Estimates, from a fitted model

# ML-estimated fundamental gap [eV]; ML-estimated thermal conductivity [W m⁻¹ K⁻¹]; ML-estimated formation enthalpy [eV/atom]; ML-estimated Debye temperature [kelvin]
K3Al0.18Ga2.82Si7Se20 2.81, 0.8, -0.8, 203
Zn0.28Co0.72Ga2Se4 2.05, 2.7, -0.69, 254
K2Bi8S13 1.07, 0.72, -0.50, 188
GaN0.75Sb0.25 0.95, 14, -0.37, 432
Sb2Pb0.9Cd0.1O6 3.52, 4.1, -1.6, 336
AlN0.9As0.1 4.71, 21, -1.5, 822
Gd2WSe6 0.91, 1.6, -1.2, 196
Cs2Ga2P2Se9 2.40, 0.8, -0.74, 161
K2TiCu2O4 2.58, 1.5, -1.9, 315
K3Sc5Tl2Cd3Se13 1.63, 1.0, -1.4, 209
Cs2Li3Bi3S7 1.35, 0.60, -0.9, 198
Ce0.96Y0.04ErS3 [No. 62] 1.34, 1.1, -2.4, 283
CaMg0.43Zn1.57N2 2.12, 4.8, -0.70, 538
silver metagermanate 1.96, 1.2, -1.0, 231
MgRh2Se4 1.09, 3.8, -0.70, 242
C24H66N6O3Bi3Cl17 3.05, 1.2, -0.28, 218